Output of a DFT surrogate (not simulated directly):

Within ML-r²SCAN+rVV10, averaged at 300 K, CuGd2Rb3Fr2S6 (P-1) is found to have a mean hole mass of 4.6 mₑ.

FeLiSbPO7 (P-1) was studied in ML-r²SCAN+U, where its hole mass equals 6.7 m_e.

MgLi8BaH3Br2Cl7 (Pnma) was studied in ML-r2SCAN meta-GGA, where its hole mass equals 4.3 m_e.

Within ML-r²SCAN+U, Zn2Lu3YO8 (R-3m) is found to have a hole mass of 2.39 m_e.

Within ML-r2SCAN meta-GGA, Ag4VO5H (Pnma) is found to have a hole mass of 2.80 m_e.

Ga2GeBi3AsO12 (C2/c) was studied in ML-r2SCAN meta-GGA, where its hole mass equals 2.84 m_e.

Within ML-r2SCAN meta-GGA, K2Cu3As4O12 (C2/m) is found to have a hole mass of 4.5 m_e.

Within ML-r2SCAN meta-GGA, LaCdInSeF6 (P4/nmm) is found to have a hole mass of 2.49 m_e.

Au3MgCaF14 (P21) was studied in ML-r2SCAN meta-GGA, where its hole mass equals 25.6 m_e.

BeSiSb2 (Pna21) was studied in ML-r2SCAN meta-GGA, where its hole mass equals 0.279 m_e.

Within ML-r²SCAN+rVV10, C13H18N2O6 (P-1) is found to have a hole mass of 11.4 m_e.

Within ML-HSE06 hybrid DFT, MgPb3S4 (I-43m) is found to have a hole mass of 0.299 m_e.